These calculated values have been blurred a little, so none is exact.

Next is Sc in place of Ga or In at the interface of In0.25Ga0.75N on GaN(0001) (2.85×10¹⁴ per cm²) (remark: a nearly equal site gives another shift), where approximate HSE06 hybrid DFT puts the segregation energy from bulk GaN at about -0.13 eV.
Method: approximate r2SCAN meta-GGA; property: barrier to migration along the (0 0 1) plane; structure: the palladium–vacancy pair moving on the tantalum sublattice in WC-type TaN; value: about 3.00 eV.
Applied to Cl(i) diffusion in rhombohedral AlLaO3 (+1 charge state), approximate r2SCAN meta-GGA gives the migration barrier for 3D diffusion as 2.2 eV.
With exchange and correlation described by approximate r2SCAN meta-GGA, the segregation energy from bulk In0.25Ga0.75As for Cu as an interstitial at the interface of In0.25Ga0.75As on GaAs(001) (1.56×10¹⁴ per cm²) is 0.11 eV.
When Se-doped a-Ti0.33(Si,Ge)0.67/Si0.5Ge0.5 contact sample 4 (dopant on Si site 1, plane 3, coordination: 3 Ge + 1 Si) is treated with approximate HSE06+SOC, the change in electron barrier height (ΔΦB,n) is -0.6 eV.
Method: approximate dielectric-dependent hybrid+SOC; property: CBO (SrSnO3 − Sr0.5Ca0.5ZrO3); structure: Sr0.5Ca0.5ZrO3/SrSnO3 on Sr0.5Ca0.5ZrO3(001) (remark: this method failed a lab check: barrier for electrons); value: -2.2 eV.
The approximate HSE06 hybrid DFT prediction for the dopant segregation energy (interface minus Si bulk) of an interstitial copper impurity at the film-substrate interface of Si0.5Ge0.5 on Si(110) (sheet concentration of 1.19×10¹⁴ atoms/cm²) (remark: the alloy is an ordered stand-in) is about 0.0 eV.
Using approximate HSE06 hybrid DFT, we find that the highest transition state energy for dopant hopping for the niobium–vacancy pair moving on the germanium sublattice in rutile GeO2 (-3 charge state) is 3.34 eV.
Applied to Co(i) diffusion in rutile GeO2 (+3 charge state) (remark: At the highest saddle the closed shell isn't the lowest electronic state; If the spin changes on the way, to 4 unpaired electrons, the barrier in r2SCAN in the smaller cell could be as low as 1.75 eV; If the spin changes on the way, to 2 unpaired electrons, the barrier in r2SCAN could be as low as 1.59 eV; If the spin changes on the way, to 2 unpaired electrons, the barrier in HSE06 could be as low as 1.46 eV), approximate HSE06 hybrid DFT gives the E_mig along [1 -1 0] as about 2.6 eV.
In this work, the charge-state transition level (2+/2-) referenced to the VBM for the carbon-carbon pair (C(P)–C(P)) in zinc blende InP at the approximate HSE06 hybrid DFT level is about 0.76 eV.
Estimated segregation energy from bulk GaN for the AlN/GaN(0001) heterostructure with an interfacial N atom replaced by O (sheet concentration of 2.85×10¹⁴ atoms/cm²) (approximate r2SCAN meta-GGA): about 0.1 eV.
[approximate HSE06 hybrid DFT] The complex binding energy (neutral pair from neutral constituents, isolated defects minus complex) for the germanium-vacancy pair (Ge(Si)–V(Si)) in 4H-SiC (remark: Ge_Si–v_Si(0) can rearrange into a lower defect; Ge_Si–v_Si can rearrange into a lower defect; v_Si can rearrange into a lower defect) is about 0.0 eV.
Estimated charge-state transition level (4+/3+) referenced to the VBM for the nitrogen-yttrium pair (N(O)–Y(Al)) in corundum (Al2O3) (remark: N_O–Y_Al(+4) may not be converged; the host may rearrange around N_O–Y_Al(+3); the host may rearrange around N_O–Y_Al(+4)) (approximate r2SCAN meta-GGA): -0.21 eV.
Our approximate r2SCAN meta-GGA estimate of the E_mig along [0 0 1] for C(i) diffusion in rutile SnO2 (+4 charge state) is 1.2 eV.
In approximate r2SCAN meta-GGA, the complex binding energy (O(C)[0] + V(C)[0] ⇌ (O(C)–V(C))[0], isolated defects minus complex) associated with O on C's site next to a vacancy of C in 4H-SiC (P63mc) is about 2.4 eV.
